compound, theory, remark, separation work [J/m^2]
P213 CoSi(111) on Fm-3m Pd(110), ML-r2SCAN+rVV10, this method failed a lab check, 4.58
F-43m BAs(110) on R-3m Bi2Se3(0001), ML-r2SCAN+rVV10, this method failed a lab check, 0.22
hexagonal Ta5N6(10-12)/monoclinic CaGa4O7(100) stack, ML-r2SCAN+rVV10, this method failed a lab check, 2.87
cubic YH2(110)/rhombohedral TlSbTe2(0001) stack, ML-r2SCAN+rVV10, this method failed a lab check, 1.14
trigonal Sb2Te(0001)/orthorhombic NiGe(101) stack, ML-r2SCAN+rVV10, this method failed a lab check, 1.28
TiO2(101) (I41/amd)/trigonal SnSe2(0001) stack, ML-r2SCAN+rVV10, this method failed a lab check, 0.29
cubic SrTiO3(100)/cubic GaP(110) stack, ML-r2SCAN+rVV10, this method failed a lab check, 0.74
Pm-3m RbHgF3(100) on P42/mnm ZnSb2O6(101), ML-r2SCAN+rVV10, this method failed a lab check, 1.50
cubic TaC(100)/zinc-blende BN(100) stack, ML-r2SCAN+rVV10, this method failed a lab check, 2.52
"cubic Co3O4(110)/cubic BaZrO3(100) stack, coincidence cell 2", ML-r2SCAN+rVV10, this method failed a lab check, 1.60
"hexagonal AlN(10-10)/hexagonal Mg(10-10) stack, coincidence cell 4", ML-r2SCAN+rVV10, this method failed a lab check, 1.77
cubic CsPbBr3(110)/rhombohedral Sb2Te3(0001) stack, ML-r2SCAN+rVV10, this method failed a lab check, 0.21
cubic NaBr(100)/orthorhombic SrN6(011) stack, ML-r2SCAN+rVV10, this method failed a lab check, 0.29
R-3m CuInO2(01-12) on Pnma MoO3(100), ML-r2SCAN+rVV10, this method failed a lab check, 0.66
zircon-type TaBO4(110)/hexagonal NiAs(10-10) stack, ML-r2SCAN+rVV10, this method failed a lab check, 0.50
"body-centered cubic Na(100)/orthorhombic CaTiO3(001) stack, coincidence cell 2", ML-r2SCAN+rVV10, this method failed a lab check, 0.72
full-Heusler Co2FeGa(111)/cubic AlAs(111)A stack, ML-r2SCAN+rVV10, this method failed a lab check, 3.01
cubic ZrC(100)/SiO2(001) (P41212) stack, ML-r2SCAN+rVV10, this method failed a lab check, 1.80
orthorhombic Ba3P4(110)/hexagonal BaAgP(0001) stack, ML-r2SCAN+rVV10, this method failed a lab check, 0.94
P63mc CdSe(11-20) on Pbam PbZrO3(100), ML-r2SCAN+rVV10, this method failed a lab check, 0.55
rhombohedral MoB2(01-12)/cubic Si(110) stack, ML-r2SCAN+rVV10, this method failed a lab check, 3.20
Fm-3m ZrN(100) on C2/c ZnSiO3(100), ML-r2SCAN+rVV10, this method failed a lab check, 1.87
P63/mcm Zr5Si3(0001) on P63/mmc K3Sb(0001), ML-r2SCAN+rVV10, this method failed a lab check, 1.07
B1 LuN(100)/cubic NiMnSb(111) stack, ML-r2SCAN+rVV10, this method failed a lab check, 1.98